Values estimated by a neural network for materials that may not exist (not simulated directly):

[ML-r2SCAN+rVV10 shifted to the HSE06 gap] C32H34F4O6W2 (P-1): reciprocal dispersive power = 15
[ML-r2SCAN shifted to the HSE06 gap] Fr2ZrH6 (Ama2): reciprocal dispersive power = 19
[ML-r2SCAN shifted to the HSE06 gap] Na2H2Se (C2/c): reciprocal dispersive power = 17
[ML-r2SCAN+rVV10 shifted to the HSE06 gap] BaYInI6 (P-31c): reciprocal dispersive power = 13
[ML-r2SCAN shifted to the HSE06 gap] CsLi6TaO6 (R-3m): reciprocal dispersive power = 43
[ML-r2SCAN+rVV10 shifted to the HSE06 gap] C5H11Br2O3V (P-1): reciprocal dispersive power = 18
[ML-r2SCAN shifted to the HSE06 gap] LaZrTa3O11 (C2221): reciprocal dispersive power = 31
[ML-r2SCAN shifted to the HSE06 gap] Mg5Ga18Ni10O42 (C2/m): reciprocal dispersive power = 39
[ML-r2SCAN shifted to the HSE06 gap] HgCdS2 (C2/m): reciprocal dispersive power = 10
[ML-r2SCAN+rVV10 shifted to the HSE06 gap] BaGe2PN5 (P212121): reciprocal dispersive power = 33
[ML-r2SCAN shifted to the HSE06 gap+SOC] Na4BeF6 (I41/a): reciprocal dispersive power = 107
[ML-r2SCAN shifted to the HSE06 gap] CdTcO4Cl (C2/m): reciprocal dispersive power = 17
[ML-r2SCAN+U shifted to the HSE06 gap] RbCrV2O7 (P2/c): reciprocal dispersive power = 16
[ML-r2SCAN+rVV10 shifted to the HSE06 gap] TlCu2Br2Cl (Cm): reciprocal dispersive power = 17
[ML-r2SCAN shifted to the HSE06 gap] Cs2Na3Li3I8 (P1): reciprocal dispersive power = 27
[ML-r2SCAN+rVV10 shifted to the HSE06 gap] NdScIn3NO10 (Pc): reciprocal dispersive power = 29
[ML-r2SCAN shifted to the HSE06 gap] BaCaGeO4 (P21/m): reciprocal dispersive power = 48
[ML-r2SCAN shifted to the HSE06 gap] Rb2SnO2S (Cmcm): reciprocal dispersive power = 24
[ML-r2SCAN shifted to the HSE06 gap+SOC] ZnAtBr (C2/m): reciprocal dispersive power = 11
[ML-r2SCAN shifted to the HSE06 gap] Ba8MgCa3W4O24 (P-1): reciprocal dispersive power = 27
[ML-r2SCAN+U shifted to the HSE06 gap] Ca2Mn(BO3)2 (P-1): reciprocal dispersive power = 55
[ML-r2SCAN+rVV10 shifted to the HSE06 gap] B8H24LiGe4N2S10 (I-4): reciprocal dispersive power = 17
[ML-r2SCAN shifted to the HSE06 gap+SOC] K2PbAs4O12 (I-4): reciprocal dispersive power = 34
[ML-r2SCAN+rVV10 shifted to the HSE06 gap] Tl2EuI4 (Cmmm): reciprocal dispersive power = 15